Output of a DFT surrogate for real and hypothetical materials (not calculations)

We ran ML-r²SCAN on GaAg6Ca2 (#166) and found that its interband ε2 at 1.25 eV is 28.2.
When Si3BN (#221) is calculated with ML-r²SCAN, the interband ε2 at 1.25 eV is 9.6.
When Pt2Sn12Ga12Sc5Tm9 (#147) is calculated with ML-r²SCAN, the interband ε2 at 1.25 eV is 34.8.
When ZrPt2Na2Se4 (#12) is calculated with ML-r²SCAN, the interband ε2 at 1.25 eV is 4.80.
We ran ML-r²SCAN on SrSi2Mo5P2Rh4 (P42/mnm) and found that its interband ε2 at 1.25 eV is 32.3.
We ran ML-r²SCAN on Ca4Ti25Se8S25 (Pm) and found that its interband ε2 at 1.25 eV is 18.2.
We ran ML-r²SCAN on AuNi2Nb (#119) and found that its interband ε2 at 1.25 eV is 26.9.
When Au4PtSr (#160) is calculated with ML-r²SCAN, the interband ε2 at 1.25 eV is 30.9.
When Ga3AgV2 (#8) is calculated with ML-r²SCAN, the interband ε2 at 1.25 eV is 26.5.
We ran ML-r²SCAN on Ag4EuSb2 (#166) and found that its interband ε2 at 1.25 eV is 7.6.
We ran ML-r²SCAN on In3AuPd4La2 (#115) and found that its interband ε2 at 1.25 eV is 20.5.
We ran ML-r²SCAN on SrNb2CoB2Ir5 (#187) and found that its interband ε2 at 1.25 eV is 27.3.
When ScNb2Tc2 (P321) is calculated with ML-r²SCAN, the interband ε2 at 1.25 eV is 36.3.
We ran ML-r²SCAN on MgZrSn2 (P4/mmm) and found that its interband ε2 at 1.25 eV is 25.2.
When Y4CAs2S (#10) is calculated with ML-r²SCAN+rVV10, the interband ε2 at 1.25 eV is 9.0.
We ran ML-r²SCAN on GaFeV (#63) and found that its interband ε2 at 1.25 eV is 29.6.